Surrogate-model predictions

At the surrogate HSE06 level, a nearest-neighbor pair of Zr in place of one In atom and I replacing an As atom in In0.5Ga0.5As, with In and Ga in alternate (001) planes (the real alloy is mostly random) (remark: shallow levels aren't counted) shows a ε(+3/+1) referenced to the valence band edge of 0.41 eV.